| crystal | space group | case | functional | remark | result |
|---|---|---|---|---|---|
| TiAg2Ge2 | I4/mmm, #139 | - | ML-DFT-r2SCAN | - | orientation-averaged linear expansion coefficient α(300 K) 18 ×10⁻⁶ K⁻¹ |
| ZnHgS2 | R3m, #160 | - | ML-r2SCAN+rVV10 | - | shear elastic modulus 21 GPa |
| Ba2Ag3AuIn4 | P3, #143 | - | ML-DFT-r2SCAN | - | heat of formation -0.4 eV/atom |
| C4H8N10O6 | P-1, #2 | - | ML-r2SCAN+rVV10 | - | heat of formation -0.1 eV/atom |
| (21-31) DyZr5 surface | P-62m, #189 | - | ML-DFT-r2SCAN | - | workfunction 3.4 eV |
| CuAlOS | P21/c | - | ML-DFT-HSE06 | - | high-frequency dielectric constant 4.4 |
| Zn2OS | Pmmn | - | ML-DFT-r2SCAN | - | high-frequency dielectric constant 5.7 |
| Pd2Cu5Ga | P4/mmm | (111) surface | ML-DFT-r2SCAN | - | surface energy σ 1.6 J m-2 |
| (110) ThVN2 surface | P4/mmm, #123 | - | ML-DFT-r2SCAN | - | r²SCAN ΔE_ads(H) -0.6 eV |
| monolayer WSi2N4 on a Nb (110) electrode | - | - | ML-r2SCAN+rVV10 with HSE06 band edges | this method failed a lab check | Schottky barrier to the conduction band 0.5 eV |
| amorphous Ti35Zr33Ba27Ta5 oxide | - | - | ML-DFT-r2SCAN | a learned potential made the glass | static k value 19 |
| HfOs on Si(111), with segregated Mg | - | - | ML-r2SCAN with HSE06 band edges | this method failed a lab check | Schottky barrier to the conduction band 0.4 eV |
| FePt (101) deposited on V6C5 (0001) | - | - | ML-r2SCAN+rVV10 | this method failed a lab check | work of separation W_sep 4.7 J m-2 |
| Bi2OSe2 | P4/nmm, #129 | V_Bi^× defect, Bi-rich | ML-r2SCAN+rVV10 | - | formation energy 2.6 eV |
| SrY2Se3 | P-3m1, #164 | - | ML-r2SCAN+rVV10 | - | heat of formation -2.2 eV/atom |
| LaHSiO3 | P-62c, #190 | - | ML-DFT-r2SCAN | - | B_0 110 GPa |
| CaMg2Zn2Au5 | I4/mmm, #139 | - | ML-DFT-r2SCAN | - | bare plasma frequency ω_pl 6.3 eV |
| CdSm4Se3 | Cmmm | - | ML-DFT-r2SCAN | 4f levels left out | predicted band gap 0.0 eV |
| In0.4375Ga0.5625As/In0.0625Ga0.9375As0.875P0.125 on In0.4375Al0.5625As0.75P0.25(110) | - | - | ML-HSE06+SOC | this method failed a lab check | band offset VBM(In0.4375Ga0.5625As) − VBM(In0.0625Ga0.9375As0.875P0.125) 0.0 eV |
| TlTaS3 | Pnma, #62 | H_i defect | ML-DD-RSH-CAM | further charges may be stable | ε(+1/0) − E_v 1.1 eV |
| amorphous Hf0.42Zr0.29Y0.23Ti0.06O1.89 | - | - | ML-DFT-r2SCAN | a learned potential made the glass | static k value 21 |
| ZrScGe | I4/mmm, #139 | - | ML-DFT-PBEsol | - | B_0 104 GPa |
| amorphous Nb0.72H0.28 (2.044 g/cm3) | - | - | ML-r2SCAN+rVV10 | a learned potential made the glass | ΔE_f 0.0 eV/atom |
| Ag3Pb | I4/mmm, #139 | - | ML-DFT-r2SCAN | - | heat of formation 0.1 eV/atom |
| Ca4LaInCl6O4 | P2/c, #13 | - | ML-DFT-r2SCAN | - | isotropic average of the lattice thermal conductivity tensor at 300 K without isotopic disorder (phonon Boltzmann equation, r2SCAN meta-GGA) 1.3 W/(m K) |
| Ta8SnPt5W6 | I4 | - | ML-DFT-r2SCAN | - | shear elastic modulus 105 GPa |
| HfZrPt | Fmmm, #69 | - | ML-DFT-r2SCAN | - | predicted band gap 0.0 eV |
| (101) Ba8P5At surface | I-4, #82 | - | ML-r2SCAN+rVV10 | - | surface energy σ 0.7 J m-2 |
| MgPdF6 (0001) deposited on Ba5Sb4 (100) | - | - | ML-r2SCAN+rVV10 | this method failed a lab check | work of separation W_sep 3.5 J m-2 |
| LaGaO3 | Pnma, #62 | Mg_Ga defect | an ML model of the study of a defect (r2SCAN, against HSE06's band edges, with one trapped carrier's self-interaction removed) | further charges may be stable | defect formation energy E_f (E_F at midgap, most favorable chemical potentials) -0.6 eV |
| LuNiSb | F-43m, #216 | - | ML-DFT-r2SCAN | - | isotropic average of the lattice thermal conductivity tensor at 300 K without isotopic disorder (phonon Boltzmann equation, r2SCAN meta-GGA) 12 W/(m K) |
| monolayer ZrS3 on a Nb2CS2 electrode | - | - | ML-r2SCAN+rVV10 | - | W_ad (unrelaxed) 0.3 J m-2 |